Calculated results with some random noise added

With approximate HSE06, we obtain for Mg in place of one Al atom next to an Y atom occupying an Al site in alpha-Al2O3 [R-3c] a transition level above valence band (0/-1) of 0.32 eV.
Calculations on Sn on Hf's site next to Ti on Hf's site in monoclinic HfO2 [P21/c] with approximate HSE06 yield an energy gain upon Sn_Hf(-2) + Ti_Hf(-1) → Sn_Hf–Ti_Hf(-3) of 0.31 eV.
Calculations on Al substituting Si and migrating via a Si vacancy in the -1 charge state in Si [Fd-3m] (diamond-cubic) with approximate HSE06 (remark: In r2SCAN, at the lowest form, the triplet lies only +0.06 eV from the closed shell before it relaxes, and it has a path only in the smaller cell) yield an activation energy for migration (in all three dimensions) of 1.96 eV.
Calculations on a vacant Hf site with substitutional F on the O site as its nearest neighbour in HfZrO4 [Pc] (an ordered alloy) with approximate HSE06 (remark: F_O–v_Hf(+1) can rearrange into a lower defect; the host may rearrange around F_O–v_Hf(+1); F_O–v_Hf can rearrange into a lower defect; v_Hf(0) can rearrange into a lower defect; the host may rearrange around v_Hf(0); v_Hf can rearrange into a lower defect) yield a complex binding energy with E_F at the host's own trapped hole's level of 0.45 eV.